Estimates, from a fitted model

Columns: ML-estimated lattice constant a [ångströms]; ML-estimated formation enthalpy [eV/atom]; ML-estimated highest Γ-point phonon frequency [cm⁻¹]; ML-estimated thermal conductivity [W/(m K)]; ML-estimated Debye temperature θ_D [K]
molybdenum sulfide (MoS4) [Fm-3m, no. 225] is 8.94 -0.47 549 4.97 210
NiCoAs0.6P0.4 [P-62m, no. 189] is 6.43 -0.39 396 6.6 360
Zr2.25Al0.75Sb [Pm-3n] is 8.48 -0.8 343 10.7 310
Gd0.3Sm0.7Mn2Ge2 [I4/mmm] is 4.292 -0.56 290 3.21 350
BrH12NSi4 [P6_3mc, no. 186] is 8.03 -0.18 2766 2.36 230
CaRh3Si2 [P6/mmm, no. 191] is 5.816 -0.9 417 37.3 470
Br4CeO12 [P4_2/n, no. 86] is 9.81 -0.53 892 1.69 240
C4H2Ni0.15Cu0.85N2S2 [P4_2/mmc, no. 131] is 8.51 0.16 3167 3.13 240
nickel copper cobalt sulfide (Ni0.73Cu0.27Co2S4) [Fd-3m, no. 227] is 9.79 -0.52 402 4.62 380
HfSn3Pt intermetallic [I4mm, no. 107] is 5.436 -0.59 190 12.9 220
YFe4Pd8 intermetallic [I4/mmm, no. 139] is 4.740 -0.31 250 26.6 310
FeH12O9S [R3, no. 146] is 9.55 -1.1 3278 1.37 380
AgInZrS4 [Fd-3m] is 10.79 -1.1 362 1.33 230
Nd0.9MgSc0.1Cu4 intermetallic [F-43m, no. 216] is 7.35 -0.20 276 26.6 290
Br6H8N2Pd [Fm-3m, no. 225] is 8.49 -0.50 2379 1.32 180
RbZn2CdB2O6F [P-31c] is 5.450 -2.2 1299 2.08 340
CdSbScTe [R3m, no. 160] is 4.585 -0.74 228 1.73 170
Na0.04K0.96B5.67 [Pm-3m] is 4.594 -0.15 1217 41.4 840
strontium magnesium vanadium oxide (Sr3MgV2O9) [P-3m1, no. 164] is 5.271 -3.1 841 3.13 500
Ti3Nb2Ga3 intermetallic [P6_3/mcm, no. 193] is 7.08 -0.47 319 9.7 420
O7Sb2Ti2 [Fd-3m, no. 227] is 10.91 -2.5 837 1.97 420
CeMgPO [P4/nmm] is 4.080 -2.3 467 3.41 380
NdCuP [P63/mmc] is 4.035 -1.1 287 9.2 350
Ba2Sb [I4/mmm] is 5.090 -1.0 123 1.31 160
Mn3Cr2Se3O12 [Ia-3d] is 11.31 -1.7 821 2.45 410
Gd2Sn4Al6Pt [R-3m] is 4.450 -0.55 336 16.6 290
CuGdPS [P4/nmm, no. 129] is 3.904 -1.3 338 4.95 320
cobalt lithium manganese oxide (CoLi6Mn3O10) [R-3, no. 148] is 5.583 -2.1 646 2.86 620
ScNi4Mg [F-43m] is 6.79 -0.39 346 30.0 420
manganese germanide (Mn15Ge26) [I-42d, no. 122] is 6.50 -0.09 271 7.8 380
potassium lithium ruthenium oxide (K0.9Li0.1Ru4O8) [I4/m, no. 87] is 9.47 -1.2 750 4.17 400
magnesium iron aluminum oxide (Mg0.38Fe0.62Al2O4) [Fd-3m, no. 227] is 8.30 -3.1 808 5.9 750